Machine-learning estimates, not calculations

Task: estimate the surrogate r²SCAN+rVV10 result for hexagonal TaSi2(10-10)/cubic CdF2(110) (remark: this method failed a lab check: work of separation).
Answer: work of separation 2.1 J/m²

Task: estimate the surrogate r²SCAN+rVV10 result for hexagonal CdSe(10-10)/rhombohedral RbSmS2(0001).
Answer: work of separation 0.3 J/m²

Task: estimate the surrogate r²SCAN+rVV10 result for cubic NbIr3(110)/monoclinic MoO2(10-1).
Answer: work of separation 2.8 J/m²

Q: What does surrogate r²SCAN+rVV10 give for cubic Al(100)/cubic HfRu(110)?
A: The work of separation is 3.5 J/m².